The following values are all machine-learning estimates of the named functional's results, rather than calculations or measurements. Some random noise has been added.

In this work, the binding energy (drop in energy from two distant neutral defects to one neutral pair) for a defect pair in germanium with interstitial O next to a single Pt atom replacing Ge at the surrogate HSE06 level is about 0.3 eV.
At the surrogate HSE06 level, the incremental binding energy (separate cluster and interstitial minus the combined complex, all neutral) for the Fe_i defect attached to a monovacancy with three Se substituted in its first shell in Ge (Fd-3m) is about 2.22 eV.
We consider an interstitial Ni atom and Ru occupying one Ge site side by side in SiGe, ordered as zinc blende (the real alloy is random), for which the surrogate HSE06 neutral-pair binding energy (positive when the pair is more stable than its separate neutral parts) is 1.1 eV.
The surrogate HSE06 functional places the pair binding energy for a pair of adjacent defects in SiGe comprising substitutional Bi on the Si site and Ni at an interstitial site (remark: all defects neutral) at 0.5 eV.
The surrogate HSE06 functional places the pairwise binding energy for the nearest-neighbour pair of an extra Ru atom between lattice sites and a single H atom replacing Ge in Ge (Fd-3m) (remark: all defects neutral) at 2.39 eV.
Using surrogate HSE06, we find that the stepwise interstitial binding energy for a monovacancy with four B substituted in its first shell in Ge after capturing the N interstitial (remark: all defects neutral) is 4.02 eV.
Surrogate HSE06 | the complex formed when an interstitial F atom joins a vacant site bordered by one Ge in substitutional positions in silicon | attachment energy (one extra neutral interstitial joining a neutral cluster, positive if bound) | 2.84 eV
Going by surrogate HSE06, the binding energy (cost of moving the two defects far apart, all species neutral) for a complex of an interstitial Al atom and B at a site normally held by Ge at nearest-neighbour separation in germanium should be 1.3 eV.
Next is a complex of the Ag_i defect and Be at a site normally held by Ge at nearest-neighbour separation in SiGe, ordered as zinc blende (the real alloy is random), where surrogate HSE06 puts the binding energy (neutral pair relative to its separate neutral parts, positive if bound) at about 1.6 eV.
Modelling substitutional F on the Ge site and an interstitial Li atom side by side in SiGe, ordered as zinc blende (the real alloy is random) (remark: all defects neutral) with surrogate HSE06, one finds that the defect-pair binding energy is about 1.5 eV.
We consider a pair of adjacent defects in SiGe comprising interstitial Nb and Br on the Si sublattice, for which the surrogate HSE06 binding energy (drop in energy from two distant neutral defects to one neutral pair) is about 1.8 eV.
If you need the neutral-pair binding energy for SiGe (F-43m) containing Sb substituting for Si and one S atom in place of a host Si atom as nearest neighbours, surrogate HSE06 gives 0.3 eV.
